At the ML-r2SCAN level, the (11-20) surface plane of BP (boron phosphide) (P6_3mc) (from the bulk band edges) shows an E_vac − E_VBM of 5.15 eV.
According to ML-HSE06, the (100) surface plane of C11H11N5O5 (P-1) (from the bulk band edges) has an E_vac − E_VBM of 6.41 eV.
According to ML-r2SCAN+U, the (010) surface of CaNiF5 (C2/c) (from the bulk band edges) has an E_vac − E_VBM of 8.53 eV.
At the ML-r2SCAN level, the (001) surface plane of Rb2K2V2O7 (C2/m) (from the bulk band edges) shows an E_vac − E_VBM of 5.68 eV.
At the ML-r2SCAN level, the (010) surface plane of Ag2MnSiS4 (Pc) (from the bulk band edges) shows an E_vac − E_VBM of 6.08 eV.
At the ML-r2SCAN level, the (101) surface plane of MnZnAsF (P4/nmm) (from the bulk band edges) shows an E_vac − E_VBM of 4.25 eV.
According to ML-r2SCAN+rVV10, the (210) surface of Rb4Cd4Te5S8O (P-43m) (from the bulk band edges) has an E_vac − E_VBM of 4.90 eV.
According to ML-r2SCAN+U, the (10-1) surface plane of LaZn3O6 (C2/m) (from the bulk band edges) has an E_vac − E_VBM of 5.71 eV.